Estimates for ideal, clean interfaces

P2/c ScNbO4(110) on Cc Cu2GeS3(010)
functional: surrogate r2SCAN+rVV10
work of separation per unit area: 0.9 J/m^2

Pnma IrSi(011) on P-3m1 BaMg2As2(10-11)
functional: surrogate r2SCAN+rVV10
remark: this method failed a lab check: work of separation
work of separation per unit area: 1.51 J/m^2

orthorhombic Ag3Sn(100) grown on tetragonal NbAs(101)
functional: surrogate r2SCAN+rVV10
work of separation per unit area: 1.93 J/m^2

P6/mmm HfB2(11-20) on Imma BaAg2(121)
functional: surrogate r2SCAN+rVV10
work of separation per unit area: 2.15 J/m^2

I-42m V3S(110) on Cmmm Nb5B6(010)
functional: surrogate r2SCAN+rVV10
work of separation per unit area: 4.98 J/m^2

tetragonal W2B(101) grown on cubic NiAl(111)
functional: surrogate r2SCAN+rVV10
work of separation per unit area: 5.03 J/m^2

cubic LaS(100) grown on α-Al(111)
functional: surrogate r2SCAN+rVV10
work of separation per unit area: 1.22 J/m^2

tetragonal ZnF2(110) grown on monoclinic HfSe3(001)
functional: surrogate r2SCAN+rVV10
work of separation per unit area: 0.25 J/m^2

cubic HfC(100) grown on monoclinic GdNbO4(110)
functional: surrogate r2SCAN+rVV10
remark: this method failed a lab check: work of separation
work of separation per unit area: 1.14 J/m^2

cubic NbN(100) grown on NaTl-type LiGa(110)
functional: surrogate r2SCAN+rVV10
work of separation per unit area: 1.55 J/m^2

CuZn(110) on a rhenium diboride-type ReB2(10−10) substrate
functional: surrogate r2SCAN+rVV10
remark: this method has passed no lab check, and failed one on pairs that react
interface separation energy: 3.82 J/m^2

hexagonal Co(0001) grown on cubic TbNiSb(110)
functional: surrogate r2SCAN+rVV10
remark: this method failed a lab check: work of separation
work of separation per unit area: 2.79 J/m^2

cubic Si(100) grown on perovskite NdRhO3(100)
functional: surrogate r2SCAN+rVV10
work of separation per unit area: 3.05 J/m^2

I4/mcm CoSn2(100) on Pm-3m TiRu(111)
functional: surrogate r2SCAN+rVV10
work of separation per unit area: 3.72 J/m^2

cubic ScAl3(111) grown on trigonal HfS2(0001)
functional: surrogate r2SCAN+rVV10
remark: this method failed a lab check: work of separation
work of separation per unit area: 0.73 J/m^2

cubic CoSi2(111) grown on rock-salt InTe(111)
functional: surrogate r2SCAN+rVV10
work of separation per unit area: 1.35 J/m^2

trigonal TiSe2(0001) grown on bcc Mo(111)
functional: surrogate r2SCAN+rVV10
work of separation per unit area: 2.06 J/m^2

B2 VTc(110) grown on rhombohedral KSmS2(10-14)
functional: surrogate r2SCAN+rVV10
remark: this method failed a lab check: work of separation
work of separation per unit area: 1.61 J/m^2

Pm-3m HoTl(111) on P63/mmc Co(10-11)
functional: surrogate r2SCAN+rVV10
work of separation per unit area: 2.97 J/m^2

bcc Li(100) grown on cubic CaTe(100)
functional: surrogate r2SCAN+rVV10
remark: this method failed a lab check: work of separation
work of separation per unit area: 0.55 J/m^2

I4/mmm In(110) on Pn-3m Cu2O(110)
functional: surrogate r2SCAN+rVV10
remark: this method failed a lab check: work of separation
work of separation per unit area: 1.62 J/m^2

cubic LaNi2(110) grown on cubic SrS(100)
functional: surrogate r2SCAN+rVV10
remark: this method failed a lab check: work of separation
work of separation per unit area: 0.92 J/m^2

hexagonal Sm(0001) grown on TiSi2(021) [Cmcm]
functional: surrogate r2SCAN+rVV10
work of separation per unit area: 3.01 J/m^2

P63/mmc Zr2InN(0001) on Pm-3m NbIr3(100)
functional: surrogate r2SCAN+rVV10
work of separation per unit area: 6.3 J/m^2